{"compound": "Ni (111)/TiSi2 (001) (C49 structure)", "method": "ML-r2SCAN+rVV10", "remark": "this method failed a lab check", "ideal work of separation (W_sep) [J/m^2]": 4.33}
{"compound": "Sb (0001)/PtSi (011) (MnP type)", "method": "ML-r2SCAN+rVV10", "remark": "this method failed a lab check", "ideal work of separation (W_sep) [J/m^2]": 0.92}
{"compound": "Ru (0001)/C-terminated Ti3AlC (001) (antiperovskite type)", "method": "ML-r2SCAN+rVV10", "remark": "this method failed a lab check", "ideal work of separation (W_sep) [J/m^2]": 4.59}
{"compound": "Ce(001) on IrO2(100) (rutile structure)", "method": "ML-r2SCAN+rVV10", "remark": "this method failed a lab check", "ideal work of separation (W_sep) [J/m^2]": 5.58}